Estimated by a model fitted to DFT

When carbon-site phosphorus neighboring the fluorine interstitial in 3C-silicon carbide (F-43m, no. 216) is calculated with ML-estimated HSE (remark: shallow levels aren't counted), the transition level above valence band (+2/0) is 0.28 eV.
We ran ML-r²SCAN on cobalt hopping between interstitial positions in α-quartz germanium dioxide (P3121, no. 152) (1+ charge state) and found that its migration barrier is 0.27 eV.
We ran surrogate HSE on hafnium-site niobium neighboring hafnium-site tungsten in monoclinic hafnium oxide and found that its binding energy (positive if they attract) (between neutral defects) is 0.05 eV.
When Sn on C's site next to interstitial Li in C (Fd-3m) is calculated with ML-estimated HSE, the binding energy (positive if they attract) (Fermi level at the conduction band's bottom) is 2.39 eV.